{"formula": "glassy Si0.87Sc0.08Mg0.05O1.437N0.315", "xc": "ML-DFT-HSE06", "remark": "a learned potential made the glass", "predicted gap with tail states [eV]": 4.66}
{"formula": "amorphous La68Se32 oxide", "xc": "ML-DFT-HSE06", "remark": "a learned potential made the glass", "predicted gap with tail states [eV]": 4.60}